At the ML-r2SCAN level, Pt6Mg5Y in P2/m shows an average linear thermal expansion coefficient at 300 K of 12.3 ×10⁻⁶ K⁻¹.
At the ML-r2SCAN level, Y5In2Co3AgTe6 in I4/mmm shows an average linear thermal expansion coefficient at 300 K of 13.8 ×10⁻⁶ K⁻¹.
At the ML-r²SCAN, quasi-harmonic to first order level, ReP2 in P6_222 shows a mean linear thermal expansion coefficient at 300 K from r2SCAN of 5.3 ×10⁻⁶ K⁻¹.
At the ML-r2SCAN level, Tl5Sm3 in Cmcm shows an average linear thermal expansion coefficient at 300 K of 17.6 ×10⁻⁶ K⁻¹.
At the ML-r2SCAN level, CrSbS in Imm2 shows an average linear thermal expansion coefficient at 300 K of 10.9 ×10⁻⁶ K⁻¹.
According to ML-r²SCAN, quasi-harmonic to first order, WV6O12 in R-3 has a mean linear thermal expansion coefficient at 300 K from r2SCAN of 6.7 ×10⁻⁶ K⁻¹.
At the ML-r2SCAN level, Fe16SrBa7Si16 in I4/mmm shows an average linear thermal expansion coefficient at 300 K of 12.0 ×10⁻⁶ K⁻¹.
At the ML-r²SCAN, quasi-harmonic to first order level, Ni3Al in Pm-3m shows a mean linear thermal expansion coefficient at 300 K from r2SCAN of 10.9 ×10⁻⁶ K⁻¹.
According to ML-r²SCAN, quasi-harmonic to first order, stannite-type SnMgCu2S4 has a mean linear thermal expansion coefficient at 300 K from r2SCAN of 8.8 ×10⁻⁶ K⁻¹.
According to ML-r²SCAN, quasi-harmonic to first order, Ba2Si in P-62m has a mean linear thermal expansion coefficient at 300 K from r2SCAN of 17.1 ×10⁻⁶ K⁻¹.
At the ML-r²SCAN, quasi-harmonic to first order level, RuPdAs6 in C2/m shows a mean linear thermal expansion coefficient at 300 K from r2SCAN of 7.5 ×10⁻⁶ K⁻¹.
At the ML-r²SCAN, quasi-harmonic to first order level, TiRhNi2 in Amm2 shows a mean linear thermal expansion coefficient at 300 K from r2SCAN of 9.7 ×10⁻⁶ K⁻¹.